Machine-learning estimates for real and hypothetical materials (not simulated directly)

With ML-DFT (r2SCAN), we obtain for amorphous Si0.56Al0.25Y0.19O0.89N0.59 (remark: a learned potential made the glass) an energy of formation of -2.34 eV/atom.

Calculations on amorphous Sc2O3-SiO2-MgO (molar ratio 32.5:37.1:30.5) with ML-DFT (r2SCAN) (remark: a learned potential made the glass) yield an energy of formation of -3.29 eV/atom.